Source of all values: a machine-learned model estimating the named method's output, not calculations or measurements. Some random noise has been added.

Surrogate r2SCAN+rVV10 | a film of Pt(111) on ZrO2(001) (tetragonal zirconia structure) with H at an areal density of 10.3 nm^-2 at the interface (remark: this method failed a lab check: a work of adhesion's change between two substrates) | separation energy per unit area (after relaxation, impurity kept on the side that minimizes the energy) | 0.5 J/m2
Estimated binding energy (separated minus paired, all defects neutral) for the F-on-O substitution in the first coordination shell of Ru substituting for Ge in rutile GeO2 (surrogate HSE06): 3.0 eV.
Within the surrogate r2SCAN approximation, the best-site segregation energy (interface minus semiconductor interior) for one Pt atom in an interstitial position at the V3Ge/SiGe(110) interface (remark: an idealized interface) takes the value about -2.2 eV.
For In(101)/Al-ended 211 MAX-type V2AlC(0001) with 3.1e14 atoms/cm² of P between film and substrate (remark: this method has passed no lab check, and failed one on pairs that react), the relaxed separation work at the surrogate r2SCAN+rVV10 level of theory is 0.8 J/m2.
In the surrogate r2SCAN+rVV10 description of an overlayer of Al(111) on B-ended aluminium diboride-type AlB2(0001) with Cl at a coverage of 0.69 ML at the buried interface (remark: this method has passed no lab check, and failed one on pairs that react), the interfacial work of separation (both surfaces relaxed, impurity retained by the one that binds it more strongly) is 0.3 J/m².
Based on surrogate HSE06, the binding energy (neutral pair relative to its separate neutral parts, positive if bound) for Zn on the Si sublattice in the first coordination shell of Be on a host lattice site in silicon is estimated at 1.2 eV.
If surrogate r2SCAN+rVV10 is used for the Al3Sc(111)/anti-CdI2-type Ta2C(0001) junction incorporating F at 0.25 monolayer coverage (remark: this method has passed no lab check, and failed one on pairs that react), the resulting impurity-modified work of separation is 2.41 J/m2.
The value we adopt for the surrogate r2SCAN segregation energy per dopant atom of interstitial F at the NbGa3/SiGe(001) interface (remark: an idealized interface) is -1.4 eV.
For Pt at a site normally held by Al with H substituting for N as its nearest neighbour in AlN, we find the surrogate HSE06 binding energy (separated minus paired, all defects neutral) to be 3.4 eV.
[surrogate HSE06] The pair stabilization energy (energy saved by combining two neutral defects into a neutral complex) for an extra Mn atom between lattice sites immediately neighbouring substitutional Mn on the Ge site in germanium is 2.1 eV.
As for Co(0001) on La2O3(0001) (A-type sesquioxide structure) with 0.43 ML of H where the two meet (remark: this method failed a lab check: a work of adhesion's change between two substrates), the relaxed separation work (lower of the values for leaving the impurity on the film or on the substrate) with surrogate r2SCAN+rVV10 comes out at 0.92 J/m².
Within the surrogate r2SCAN approximation, the segregation energy per dopant atom for Ga on a host lattice site at an interface site in the ScSi/Ge(110) stack (remark: an idealized interface) takes the value about -0.4 eV.
